Estimates, from a fitted model

Columns: ML-estimated fundamental gap [eV]; ML-estimated Debye temperature Θ_D [K]; ML-estimated thermal conductivity λ [W/mK]; ML-estimated volume modulus [GPa]; ML-estimated formation enthalpy [eV atom⁻¹]
HgZn$_2$Te$_3$ | 1.0 180 1.30 47 -0.43
VNO | 1.3 540 9.5 120 -1.5
FeNaRb$_2$Cl$_6$ | 2.2 210 1.20 22 -1.8
Li$_{0.5}$Zn$_{0.53}$Ge$_{1.47}$Al$_{0.5}$N$_3$ | 3.7 630 10.4 160 -0.65
NaScFe6Ge3S14 | 1.3 320 1.93 55 -0.77
LiTi$_{1.3}$Zr$_{0.7}$O$_4$ | 1.2 600 2.65 130 -3.2
Mg0.2Ni0.8O | 3.9 640 16.7 180 -1.6
Zn0.65Ge1.07Bi0.398Sb1.592Te5 | 0.44 180 0.56 36 -0.22
FeHo2S7Sb | 1.0 270 1.19 57 -1.3
K2TeBr3Cl3 | 2.1 150 0.52 16 -1.3
InBaCsTe$_3$ | 2.0 120 0.58 15 -1.2
BeKAs | 1.6 350 10.8 38 -0.50
NbI3 | 0.37 140 1.17 19 -0.63